Output of a DFT surrogate for real and hypothetical materials (not simulated directly):

Q: What does ML-r2SCAN give for Nb3TaN4 (P32)?
A: The states at Fermi level with spin-orbit coupling is 0.137 per eV per atom.

Task: estimate the ML-r2SCAN result for GdCu2RhGe (P4/nmm).
Answer: resistivity times mean free path along best axis 13.9 ×10⁻¹⁶ Ω m²

Q: What does ML-r2SCAN give for TiHgIn (P-62m)?
A: The transverse sound speed is 1.85 km/s.

Q: What does ML-r2SCAN with HSE06 band edges give for Mg_Cu in BaCuSF (barium copper sulfur fluoride) (P4/nmm) (in the growth that favours it most) (remark: further charges may be stable)?
A: The formation energy with Fermi level at valence band top (charge -1) is 5.62 eV.

Q: What does ML-r2SCAN+rVV10 and r2SCAN give for NaBaBi (P-62m)?
A: The largest shear thickness coupling k2 is 0.4 %.

Task: estimate the ML-r2SCAN+rVV10 result for glassy B₂O₃-Al₂O₃-HfO₂ (molar ratio 60:21.8:18.2) (remark: a learned potential made the glass).
Answer: mean bond length 1.618 Å

Q: What does ML-r2SCAN give for Na₃Tl₅ (Cmcm)?
A: The bulk over shear modulus is 2.84.

Q: What does ML-HSE06 give for Rb₃AlO₃ (R32)?
A: The net moment is 0.000 μB per atom.

Task: estimate the ML-r2SCAN result for AgCuS₂ (I-42d).
Answer: transverse sound speed 1.55 km/s

Task: estimate the ML-r2SCAN result for YPdGa₆ (P4/mmm).
Answer: density 7.01 g/cm³

Q: What does ML-r2SCAN give for K₂H₇P₃O₉ (P-1)?
A: The Young's modulus is 21.0 GPa.

Q: What does ML-r2SCAN+rVV10 give for LiAuCdGeSe₄ (I-4)?
A: The hydrostatic bulk modulus is 46 GPa.

Task: estimate the ML-PBE0 result for CaZnO₂ (Pnma).
Answer: predicted least direct gap 4.58 eV

Task: estimate the ML-HSE06 result for Ba2OF2 (P-3m1).
Answer: predicted band gap with spin-orbit coupling 4.97 eV

Q: What does ML-r2SCAN give for Zr3YSn2 (Ibam)?
A: The cohesive energy is 5.20 eV/atom.

Task: estimate the ML-r2SCAN result for Ba₂Pt₄SnBi₃ (P-4m2).
Answer: absorption of a small sphere in water (400 to 700 nm) 22.6 μm²/μm³